Approximate values: calculated results with some random noise added.

Applied to the YLu₀.₇₅Al₀.₂₅O₃/Pb₀.₅Sr₀.₅TiO₃ interface on a (001) NdScO₃ substrate (remark: this method failed a lab check: barrier for electrons), approximate dielectric-dependent hybrid + spin-orbit coupling gives the electron barrier from the first layer into the second as about -2.98 eV.
The electron barrier from the first layer into the second obtained with approximate HSE06 + spin-orbit coupling for the GaN/Al₀.₇₅In₀.₂₅N interface on a (0001) GaN substrate is about -0.24 eV.
Approximate dielectric-dependent hybrid + spin-orbit coupling puts the electron barrier from the first layer into the second for KTaO3/K0.5Na0.5Ta0.25Nb0.75O3 on SrTiO3(001) (remark: this method failed a lab check: barrier for electrons) at about -0.4 eV.
The electron barrier from the first layer into the second obtained with approximate dielectric-dependent hybrid + spin-orbit coupling for the KNbO₃/SrZrO₃ interface on a (001) PrScO₃ substrate (remark: this method failed a lab check: barrier for electrons) is about 2.14 eV.
Turning to the GaAs/Ga₀.₈₇₅Al₀.₁₂₅As interface on a (110) GaAs substrate, the approximate HSE06 + spin-orbit coupling electron barrier from the first layer into the second amounts to about -0.11 eV.
If you need the electron barrier from the first layer into the second for InAs/In0.25Ga0.75As on In0.5Al0.5As(001), approximate HSE06 + spin-orbit coupling gives 0.25 eV.
Applied to the KTaO₃/PbSn₀.₅Hf₀.₅O₃ interface on a (001) BiInO₃ substrate (remark: this method failed a lab check: barrier for electrons), approximate dielectric-dependent hybrid + spin-orbit coupling gives the electron barrier from the first layer into the second as about 0.71 eV.
System: the Ga₀.₆₈₇₅In₀.₃₁₂₅P/Ge interface on a (110) In₀.₃₁₂₅Ga₀.₆₈₇₅P substrate (remark: this method failed a lab check: barrier for electrons); functional: approximate HSE06 + spin-orbit coupling; electron barrier from the first layer into the second: about -0.4 eV.
